Machine-learning estimates for materials that may not exist (not calculations).

ML-r2SCAN+rVV10 run on C9H19ClN2O2S2Si (Pc, monoclinic) finished: predicted band gap = 4.18 eV